Values estimated by a neural network for possibly hypothetical materials

Calculations on Ca3GeSb8Te16 [No. 64] (evaluated at temperature T = 300 K) with ML-r2SCAN+rVV10 yield a lattice thermal conductivity of 0.72 W/(m K).